{"compound": "I4/mcm Hf2Ge(101) on Ibam Na3AgO2(110)", "method": "ML-r²SCAN+rVV10", "remark": "this method failed a lab check", "work of separation [J/m²]": 2.59}
{"compound": "CaO2H2(0001) [P-3m1] deposited on InP(110) [F-43m]", "method": "ML-r²SCAN+rVV10", "remark": "this method failed a lab check", "work of separation [J/m²]": 0.28}
{"compound": "NbC(100) [Fm-3m] deposited on Ta3B2(110) [P4/mbm]", "method": "ML-r²SCAN+rVV10", "remark": "this method failed a lab check", "work of separation [J/m²]": 3.96}
{"compound": "4H SiC(0001)A deposited on Ag2BaSnS4(010) [I222], fit 2", "method": "ML-r²SCAN+rVV10", "remark": "this method failed a lab check", "work of separation [J/m²]": 2.23}
{"compound": "KNO3(11-20) [R3m] deposited on WSe2(0001) [P63/mmc]", "method": "ML-r²SCAN+rVV10", "remark": "this method failed a lab check", "work of separation [J/m²]": 0.22}
{"compound": "CdCN2(01-12) [R-3m] deposited on CdS(110) [F-43m], fit 2", "method": "ML-r²SCAN+rVV10", "remark": "this method failed a lab check", "work of separation [J/m²]": 0.52}
{"compound": "SrO2(001) [I4/mmm] deposited on SnO(001) [P4/nmm]", "method": "ML-r²SCAN+rVV10", "remark": "this method failed a lab check", "work of separation [J/m²]": 0.36}
{"compound": "FeF2(110) [P42/mnm] deposited on ZnSb2O6(101) [P42/mnm]", "method": "ML-r²SCAN+rVV10", "remark": "this method failed a lab check", "work of separation [J/m²]": 1.88}
{"compound": "Cr2AlC(0001) [P63/mmc] deposited on BaTiO3(100) [P4mm]", "method": "ML-r²SCAN+rVV10", "remark": "this method failed a lab check", "work of separation [J/m²]": 2.83}
{"compound": "PtSe2(0001) [P-3m1] deposited on MoO2(100) [P21/c], fit 3", "method": "ML-r²SCAN+rVV10", "remark": "this method failed a lab check", "work of separation [J/m²]": 0.54}
{"compound": "BaTiO3(010) [Amm2] deposited on Ho2O3(110) [Ia-3]", "method": "ML-r²SCAN+rVV10", "remark": "this method failed a lab check", "work of separation [J/m²]": 1.53}
{"compound": "Fm-3m SrF2(111) on Pm-3m BaSnO3(110), fit 2", "method": "ML-r²SCAN+rVV10", "remark": "this method failed a lab check", "work of separation [J/m²]": 1.16}
{"compound": "K2Pt(110) [Fm-3m] deposited on SrO2(001) [I4/mmm]", "method": "ML-r²SCAN+rVV10", "remark": "this method failed a lab check", "work of separation [J/m²]": 0.66}
{"compound": "C2/m SrBi2O4(100) on P-4m2 InGaAs2(100) [zincblende (110)]", "method": "ML-r²SCAN+rVV10", "remark": "this method failed a lab check", "work of separation [J/m²]": 0.36}
{"compound": "Fm-3m Al(110) on Pm-3m FeNi3(110)", "method": "ML-r²SCAN+rVV10", "remark": "this method failed a lab check", "work of separation [J/m²]": 4.47}
{"compound": "SrMg(111) [Pm-3m] deposited on Ga2AsP(100) [P-4m2] [zincblende (110)]", "method": "ML-r²SCAN+rVV10", "remark": "this method failed a lab check", "work of separation [J/m²]": 1.70}
{"compound": "Cs2PbCl6(110) [Fm-3m] deposited on LaRu2(111) [Fd-3m]", "method": "ML-r²SCAN+rVV10", "remark": "this method failed a lab check", "work of separation [J/m²]": 2.34}
{"compound": "W5Si3(110) [I4/mcm] deposited on YF3(101) [Pnma]", "method": "ML-r²SCAN+rVV10", "remark": "this method failed a lab check", "work of separation [J/m²]": 0.83}
{"compound": "IrO2(100) [P42/mnm] deposited on HfO2(10-1) [P21/c]", "method": "ML-r²SCAN+rVV10", "remark": "this method failed a lab check", "work of separation [J/m²]": 2.11}
{"compound": "Cs2HgO2(001) [I4/mmm] deposited on Cu(111) [Fm-3m]", "method": "ML-r²SCAN+rVV10", "remark": "this method failed a lab check", "work of separation [J/m²]": 0.38}
{"compound": "Co2FeSi(111) [Fm-3m] deposited on Ta2Si(112) [I4/mcm]", "method": "ML-r²SCAN+rVV10", "remark": "this method failed a lab check", "work of separation [J/m²]": 5.33}
{"compound": "K2MgH4(001) [I4/mmm] deposited on Y2MoO6(100) [C2/c]", "method": "ML-r²SCAN+rVV10", "remark": "this method failed a lab check", "work of separation [J/m²]": 0.66}
{"compound": "Pbcn CaNb2O6(100) on Fd-3m CoCr2O4(111)", "method": "ML-r²SCAN+rVV10", "remark": "this method failed a lab check", "work of separation [J/m²]": 1.77}
{"compound": "LiF(100) [Fm-3m] deposited on MgO(100) [Fm-3m], fit 2", "method": "ML-r²SCAN+rVV10", "remark": "this method failed a lab check", "work of separation [J/m²]": 0.56}